Estimated by a model fitted to DFT

ML-HSE06 predicts that the (Li_Ga–B_Ga) defect complex in gallium phosphide (GaP) (remark: shallow levels aren't counted) has a trap level Et − Ev (−/2−) of 0.65 eV. estimated HSE06 predicts that the (Si_La–Fe_La) defect complex in rhombohedral lanthanum aluminate (remark: shallow levels aren't counted) has a trap level Et − Ev (2+/+) of 0.6 eV. ML-estimated HSE06 gives interstitial Be next to interstitial H in wurtzite GaN (P63mc) (remark: shallow levels aren't counted) a trap level Et − Ev (3+/+) of 1.44 eV. ML-predicted HSE06 predicts that the (Sn_Al–C_Al) defect complex in α-alumina (R-3c, rhombohedral) (remark: shallow levels aren't counted) has a trap level Et − Ev (2−/3−) of 6.14 eV. ML-HSE06 predicts that the (C_i–B_Hf) defect complex in monoclinic hafnium oxide (P21/c, monoclinic) (remark: shallow levels aren't counted) has a trap level Et − Ev (3+/+) of 2.87 eV. ML-HSE06 gives the (P_O–I_O) defect complex in zinc oxide (ZnO) (remark: shallow levels aren't counted) a trap level Et − Ev (2+/+) of 0.83 eV. ML-predicted HSE06 predicts that the (Y_Al–Sn_Al) defect complex in aluminum nitride (AlN) has a pairing energy (positive = bound) for Sn_Al^{-} + Y_Al^{0} -> (Sn_Al-Y_Al)^{-} of 0.29 eV. surrogate HSE06 gives vanadium migration by the interstitial mechanism in CdTe (F-43m) (zinc-blende, charge +1) a migration barrier of 0.78 eV. ML-estimated HSE06 gives Ga on C's site next to interstitial Cu in 4H-SiC (P63mc) a pairing energy (positive = bound) for Ga_C^{0} + Cu_i^{+} -> (Ga_C-Cu_i)^{+} of 0.62 eV. ML-HSE06 predicts that the (Si_Ge–S_Ge) defect complex in zinc-blende SiGe (compositionally ordered alloy) has a pairing energy (positive = bound) for S_Ge^{+} + Si_Ge^{0} -> (S_Ge-Si_Ge)^{+} of 0.11 eV. ML-predicted HSE06 gives the (Se_As–F_As) defect complex in gallium arsenide (GaAs) (remark: shallow levels aren't counted) a trap depth Ec − Et (+/−) of 0.32 eV. ML-HSE06 gives vacancy-mediated oxygen diffusion on the carbon sublattice in diamond-cubic carbon (singly negative) a migration barrier of 5.74 eV.